Every entry in this file is a machine-learned estimate of what the listed functional would return, not a calculated or measured result. Some random noise has been added.

In estimated HSE06, the neutral-pair binding energy associated with the product of the Ni interstitial falling into a vacant Ge site in SiGe, ordered as zinc blende (the real alloy is random) is 2.7 eV.
The estimated r2SCAN+rVV10 value of the interfacial work of separation (both surfaces relaxed, impurity retained by the one that binds it more strongly) for a film of RuAl(110) on tungsten carbide-type MoC(10-10) with 0.67 ML of B at the interface (remark: this method has passed no lab check, and failed one on pairs that react) is about 3.8 J/m2.
We report the estimated r2SCAN segregation energy (minimum dopant energy over interface sites minus its energy within the semiconductor) for interstitial Au where La meets SiGe(001) (remark: an idealized interface) as about -3.9 eV.
For Sc at a site normally held by Si directly beside an extra Mn atom between lattice sites in SiGe, ordered as zinc blende (the real alloy is random), we find the estimated HSE06 association energy (energy released on pairing, with all species neutral) to be 1.71 eV.
Density functional theory with estimated HSE06 puts the defect-pair binding energy for W at an interstitial site and F on the Si sublattice on neighbouring sites in SiGe (remark: all defects neutral) at 2.1 eV.
System: a complex of one N atom in place of a host O atom and Br on the O sublattice at nearest-neighbour separation in HfSiO4; functional: estimated HSE06; binding energy (cost of moving the two defects far apart, all species neutral): about 4.7 eV.
Estimated r2SCAN puts the dopant segregation energy (positive if the dopant prefers the semiconductor interior to every interface site) for interstitial Pd at the PtGe2 (CaCl2 type)/Ge(111) interface (remark: an idealized interface) at -1.5 eV.
The estimated r2SCAN number for the segregation energy (energy change on moving the dopant from inside the semiconductor to its most stable interface site) of an extra F atom between lattice sites placed at the Er-on-Si(110) interface (remark: an idealized interface) is -2.8 eV.
Method: estimated HSE06; property: neutral binding energy (referenced to the two isolated neutral defects, positive if pairing is favoured); structure: a defect pair in SiGe, ordered as zinc blende (the real alloy is random) with C at a site normally held by Ge next to the Cr_i defect; value: 0.3 eV.
